Machine-learning estimates, not calculations

ML-predicted hybrid DFT (HSE06) gives the La_Hf–Se_O pair in monoclinic HfO₂ a binding energy (positive if they attract) (La_Hf(-1) + Se_O(0) → La_Hf–Se_O(-1)) of 0.4 eV.

ML-predicted hybrid DFT (HSE06) predicts that the Nb_Sc–V_O pair in cubic Sc₂O₃ has a binding energy (positive if they attract) (between neutral defects) of 0.67 eV.

surrogate hybrid DFT (HSE06) gives Hf on B's site next to Y on B's site in BN (space group F-43m) a binding energy (positive if they attract) (Fermi level at the valence band's top) of 0.17 eV.

ML-hybrid DFT (HSE06) gives the Cuᵢ–Oᵢ pair in α-BeO a binding energy (positive if they attract) (between neutral defects) of 3.75 eV.